The following values are all machine-learning estimates of the named functional's results, rather than calculations or measurements. Some random noise has been added.

The ML-predicted r2SCAN functional places the segregation energy (minimum dopant energy over interface sites minus its energy within the semiconductor) for Sb at a site normally held by Si where Hf meets Si(100) (remark: an idealized interface) at -0.9 eV.
For a system consisting of an interstitial Au atom where ZrZn meets Ge(110) (remark: an idealized interface), the ML-predicted r2SCAN minimum segregation energy (interface minus semiconductor interior, at the most favourable site) is about -1.95 eV.
For S occupying one Si site where a-Hf0.7Al0.3O1.59N0.18 meets SiGe(100) (remark: an idealized interface; a learned potential made the glass), ML-predicted r2SCAN gives the energy of segregation (dopant at the optimal interface site minus dopant in the semiconductor) as -1.22 eV.
Estimated dopant segregation energy for an interface between Ta2C and Si(100) containing W at an interstitial site (remark: an idealized interface) (ML-predicted r2SCAN): -2.91 eV.
The ML-predicted r2SCAN data give the segregation energy (final minus initial energy as the dopant leaves the semiconductor interior for the best interface site) for S at a site normally held by Si at the interface between ScGe and Si(110) (remark: an idealized interface) as -3.1 eV.
For reference, the ML-predicted r2SCAN bulk-to-interface segregation energy for interstitial Pt at an interface site in the Yb3Ge5/Si(111) stack (remark: an idealized interface) is about -2.3 eV.
For Ge substituting for Si at the PtIn2 (relaxed from COD 9009697)/Si(100) interface (remark: an idealized interface), the ML-predicted r2SCAN bulk-to-interface transfer energy (dopant energy at the best interface site minus that in the semiconductor) is about 0.0 eV.
